Estimated by a model fitted to DFT

ML-estimated r2SCAN+rVV10 predicts that the As2Te3(100)/Mg2NF(100) interface has an interface separation energy of 0.42 J/m².
ML-estimated r2SCAN+rVV10 gives the Ta3B2(100)/FeCo(110) interface an interface separation energy of 4.97 J/m².
ML-estimated r2SCAN+rVV10 gives the Pt(100)/NiO(100) interface (remark: this method failed a lab check: work of separation) an interface separation energy of 1.58 J/m².
ML-estimated r2SCAN+rVV10 gives the Sr-ended SrHfO3(010)–Al(111) interface (remark: this method failed a lab check: a work of adhesion's change between two substrates) a work of interfacial separation per unit area of 1.11 J/m².
ML-estimated r2SCAN+rVV10 predicts that the Nb2AlC(0001)/tetragonal ZrO2(101) interface (remark: this method failed a lab check: work of separation) has an interface separation energy of 2.24 J/m².
ML-estimated r2SCAN+rVV10 predicts that the CuAu3(100)/LaCuO3(01-12) interface has an interface separation energy of 2.54 J/m².
ML-estimated r2SCAN+rVV10 gives the ZrSiSe(001)/SrRuO3(010) interface an interface separation energy of 0.78 J/m².
ML-estimated r2SCAN+rVV10 gives P-3m1 MgBe2N2(0001) on I41/amd YPO4(110) an interface separation energy of 0.92 J/m².
ML-estimated r2SCAN+rVV10 predicts that the ZrW2(111)/NiB(010) interface has an interface separation energy of 4.38 J/m².
ML-estimated r2SCAN+rVV10 predicts that the Ni3B(010)/ZnGeO3(0001) interface (remark: this method failed a lab check: work of separation) has an interface separation energy of 2.39 J/m².
ML-estimated r2SCAN+rVV10 predicts that I4/mcm W2B(001) on Fd-3m HfW2(100) has an interface separation energy of 6.54 J/m².
ML-estimated r2SCAN+rVV10 gives the Ti3AlN(110)/MoP2(010) interface an interface separation energy of 4.14 J/m².
ML-estimated r2SCAN+rVV10 gives the Ta2B(001)/ScF3(100) interface (remark: this method failed a lab check: work of separation) an interface separation energy of 1.03 J/m².
ML-estimated r2SCAN+rVV10 predicts that the TiRu(111)/PdHg(110) interface has an interface separation energy of 2.94 J/m².
ML-estimated r2SCAN+rVV10 predicts that Pmmn Cu3Ge(001) on Fd-3m LaRh2(100) has an interface separation energy of 2.9 J/m².
ML-estimated r2SCAN+rVV10 gives the CoGe(100)/ThNi2(0001) interface an interface separation energy of 4 J/m².
ML-estimated r2SCAN+rVV10 predicts that the Ta2Se(001)/TiSi2(010) (Fddd) interface has an interface separation energy of 0.58 J/m².
ML-estimated r2SCAN+rVV10 predicts that the Sn(100)/AlWO4(20-1) interface (remark: this method failed a lab check: work of separation) has an interface separation energy of 0.73 J/m².
ML-estimated r2SCAN+rVV10 predicts that the Ta3Al2C(100)/Rb2PbCl6(100) interface (remark: this method failed a lab check: work of separation) has an interface separation energy of 1.62 J/m².
ML-estimated r2SCAN+rVV10 predicts that the BiInO3(010)/CaZrO3(010) interface has an interface separation energy of 1.27 J/m².
ML-estimated r2SCAN+rVV10 predicts that the ThTe(110)/V3Sb(110) interface has an interface separation energy of 3.1 J/m².
ML-estimated r2SCAN+rVV10 predicts that Fm-3m Ir2P(111) on Pm-3m FeCo(110) has an interface separation energy of 3.7 J/m².
ML-estimated r2SCAN+rVV10 predicts that the rock salt-structured TaN(110)–Ba(110) interface (remark: this method has passed no lab check, and failed one on pairs that react) has a work of interfacial separation per unit area of 2.46 J/m².
ML-estimated r2SCAN+rVV10 gives the FeAl3Si2(100)/SrS(100) interface (remark: this method failed a lab check: work of separation) an interface separation energy of 0.64 J/m².